Output of a DFT surrogate for known or invented materials (not calculations)

With ML-r²SCAN, we obtain for Ga3LaO7Sr in Cmm2 an electron effective mass of 0.4 m_0.

Calculations on the cubic Cu (100)/orthorhombic InPO4 (011) interface with ML-r2SCAN+rVV10 (remark: this method failed a lab check) yield a work of interfacial separation of 1.3 J/m².

With ML-r²SCAN, we obtain for Mg3BiB7O15 in Cm an electronic part of the relative permittivity at the r²SCAN level of 3.2.

With ML-r²SCAN, we obtain for BaF24Sr3Tc4 in Cc an electron effective mass of 36 m_0.

Calculations on the point defect v_Ru in RuS2 (ruthenium disulphide) in Pnnm with ML-r2SCAN with HSE06 band edges (remark: further charges may be stable) yield a (0/1-) defect level above the top of the valence band of 0.6 eV.

With ML-r²SCAN, we obtain for BaO6PdZr in P312 a shear modulus of elasticity of 29 GPa.

With an ML model of a dielectric-dependent hybrid+SOC, we obtain for KTa0.75Nb0.25O3/LaSc0.75Y0.25O3 on PbZr0.5Ti0.5O3(001) (remark: this method failed a lab check) a hole barrier from KTa0.75Nb0.25O3 into LaSc0.75Y0.25O3 of 0.1 eV.

Calculations on the point defect Pd_Nb in K3NbSe4 in Pnma with ML-HSE06 (remark: further charges may be stable) yield a (0/1-) defect level above the top of the valence band of 1.3 eV.

Calculations on MgNbO4Rb in P21 with ML-r²SCAN yield a K0 of 30 GPa.

Calculations on the (001) surface of BaY2CrN4 in Cmcm with ML-r²SCAN yield a vacuum work function of 2.4 eV.

Calculations on gallium diffusion via vacancies in CaGa2Se4 (calcium selenogallate) in I-4 (ion charge: 3, path: the easiest) with ML-HSE06 on a learned potential's paths yield a barrier height for migration of 0.8 eV.

With ML-r²SCAN, we obtain for the Rh impurity in Cu at T = 900 K a Gibbs free energy of grain boundary segregation of -0.1 eV.